# Surrogate-model predictions for possibly hypothetical materials

We ran ML-r²SCAN on Zr13Ti2Ga6Fe10Pd (I-4) and found that its plasma frequency is 1.65 eV. When AgMgAl4O8 (P21/m) is calculated with ML-HSE06, the electronic permittivity is 3.89. We ran ML-r²SCAN on GdIrCu (Imma) and found that its formation energy is -0.57 eV/atom. When TiTa14Cr (100) (Cmmm) is calculated with ML-r²SCAN, the adsorption energy of N by r2SCAN is -2.99 eV. When Be(0001) on ThO2(111) (fluorite structure) is calculated with ML-r2SCAN+rVV10 with HSE06 band edges, the electron barrier is 2.68 eV. When a-(SiO2)0.724(Al2O3)0.153(Sc2O3)0.074(TiO2)0.049 is calculated with ML-r²SCAN (remark: a learned potential made the glass), the formation energy is -3.05 eV/atom. When NiV4(PO4)6 (P-1) is calculated with ML-r2SCAN+U, the mean electron effective mass is 16.8 m_e. We ran ML-r2SCAN+U on Cu3Ni2SbO6 (C2/m) and found that its bulk modulus is 151 GPa. When Pm-3m Ni3Ge(111) on Fm-3m SrS(100) is calculated with ML-r2SCAN+rVV10 (remark: this method failed a lab check), the work of separation is 0.96 J/m². When IrSbSe (Cm) is calculated with ML-r²SCAN (remark: without LO-TO splitting), the highest zone-center phonon frequency is 237 cm-1. We ran ML-r²SCAN on CaTi2SnO6 (Amm2) and found that its electronic permittivity by r2SCAN is 5.05. When strontium on the gallium site in Sr2Ga2Te5 (Cc) is calculated with ML-DD-RSH-CAM (remark: further charges may be stable), the transition level above valence band (+1/0) is 0.39 eV. When YMgAgAu (F-43m) is calculated with ML-GGA-PBEsol, the shear modulus is 24.6 GPa. We ran ML-GGA-PBEsol on AcCoAu2 (20-25) (R-3m) and found that its surface energy is 1.01 J/m2. We ran ML-r²SCAN on amorphous SiO2/HfO2 with an oxide layer of 75% Nd and 25% Sr (remark: a learned potential made the glass; this method failed a lab check; the HfO2 is largely crystalline) and found that its threshold shift is -0.774 V. When the (102) surface of CaNbPd6 (P4/mmm) is calculated with ML-RPBE, the adsorption energy of CO by RPBE is -1.47 eV. When SrHo2Te4 (Pnma) is calculated with ML-r²SCAN, the mean electron effective mass is 0.44 m_e. When the interface of β-(In0.25Ga0.75)2O3 with β-(Al0.375Ga0.625)2O3 on β-In0.25Ga1.75O3(−201) is calculated with an ML model of a dielectric-dependent hybrid + spin-orbit coupling (remark: this method failed a lab check), the hole barrier from the first layer into the second is 0.28 eV. We ran ML-r²SCAN on Ca on CdS(10-10) and found that its interface energy is -5.02 J/m². We ran ML-r²SCAN on Ba3Ta2O5N2 (Cmc21) and found that its mean electron effective mass is 0.63 m_e. We ran ML-r2SCAN with HSE06 band edges on oxygen on the bromine site in BaY2Si2O7Br2 (P-1) (remark: further charges may be stable) and found that its transition level above valence band (0/-1) is 1.75 eV. When La2S2Se (R-3m) is calculated with ML-r²SCAN, the shear modulus is 15.8 GPa. We ran ML-HSE06 + spin-orbit coupling on the interface of AlGaAs (Al content 93.75%) with In0.1875Al0.375Ga0.4375As on GaAs(001) (remark: this method failed a lab check) and found that its electron barrier from the first layer into the second is 0.05 eV. We ran ML-r2SCAN with HSE06's shift on amorphous Nb73Hf27 oxide (remark: a learned potential made the glass; this method failed a lab check) and found that its predicted Tauc gap is 4.24 eV.